# Output of a DFT surrogate for materials that may not exist

Calculations on monoclinic Mg2OSe (Cm, no. 8) with ML-r²SCAN+rVV10 and r²SCAN yield a size of hydrostatic d of 2.31 pC/N.

Calculations on BAsO4 (P3121) with ML-r²SCAN yield a size of hydrostatic d of 0.00 pC/N.

Calculations on monoclinic InAlNbSe5 (C2, no. 5) with ML-r²SCAN yield a size of hydrostatic d of 8.34 pC/N.

With ML-r²SCAN+rVV10 and r²SCAN, we obtain for orthorhombic TlGaTeSe (I2_12_12_1, no. 24) a size of hydrostatic d of 0.04 pC/N.

Calculations on K3Ta(O2)4 (I-42m) with ML-r²SCAN yield a size of hydrostatic d of 0.00 pC/N.

With ML-r²SCAN+rVV10 and r²SCAN, we obtain for In2HgSe4S2O4 (Fmm2) a size of hydrostatic d of 7.63 pC/N.

Calculations on tetragonal K3Nb(H2)4 (I-42m, no. 121) with ML-r²SCAN yield a size of hydrostatic d of 0.07 pC/N.

With ML-r²SCAN+rVV10 and r²SCAN, we obtain for trigonal ordered MgTe0.5Se0.5 (P3m1, no. 156) a size of hydrostatic d of 0.84 pC/N.

With ML-r²SCAN+rVV10 and r²SCAN, we obtain for triclinic RbInS4O2 (P1, no. 1) a size of hydrostatic d of 6.65 pC/N.

Calculations on Cs2Al2Si3O10 (Fdd2) with ML-r²SCAN yield a size of hydrostatic d of 3.93 pC/N.

Calculations on orthorhombic Bi3AlSe6 (Cmc2_1, no. 36) with ML-r²SCAN+rVV10 and r²SCAN yield a size of hydrostatic d of 7.12 pC/N.

Calculations on monoclinic Zr3NbV3In6O23 (P2_1, no. 4) with ML-r²SCAN yield a size of hydrostatic d of 3.62 pC/N.

With ML-r²SCAN and HSE06, we obtain for hexagonal ordered Ac3MnAl0.5Ga0.5S7 (P6_3, no. 173) a size of hydrostatic d of 12.21 pC/N.

With ML-r²SCAN, we obtain for HfMo2O8 (Pmn21) a size of hydrostatic d of 3.41 pC/N.

Calculations on tetragonal ordered Zn0.5Cd0.5Se (I-42d, no. 122) with ML-r²SCAN+rVV10 and r²SCAN yield a size of hydrostatic d of 0.01 pC/N.

With ML-r²SCAN+rVV10 and r²SCAN, we obtain for monoclinic ordered MgTe0.25Se0.75 (P2_1, no. 4) a size of hydrostatic d of 0.28 pC/N.

Calculations on hexagonal YAlGeO (P6_3mc, no. 186) with ML-r²SCAN yield a size of hydrostatic d of 2.75 pC/N.

Calculations on monoclinic InSc5O8(OH)2 (C2, no. 5) with ML-r²SCAN yield a size of hydrostatic d of 1.01 pC/N.

With ML-r²SCAN, we obtain for hexagonal GdInO3 a size of hydrostatic d of 0.14 pC/N.

With ML-r²SCAN, we obtain for tetragonal DySc(AsO4)2 (I-4m2, no. 119) a size of hydrostatic d of 0.03 pC/N.

Calculations on triclinic Cu2InAlSeO3 (P1, no. 1) with ML-r²SCAN yield a size of hydrostatic d of 5.48 pC/N.

Calculations on ZnGa2Se2S2 (C2) with ML-r²SCAN yield a size of hydrostatic d of 0.21 pC/N.

With ML-r²SCAN+rVV10 and r²SCAN, we obtain for tetragonal ordered Hg0.5Cd0.5S (P-4m2, no. 115) a size of hydrostatic d of 0.00 pC/N.